compound; symmetry; method; remark; estimated band-gap energy [eV]
Cs3Nd(AsO4)2; P21/m; ML-HSEsol; 4f levels left out; 5.84
Ta4V8CuAu7; I4/mmm; ML-HSE06; -; 0.00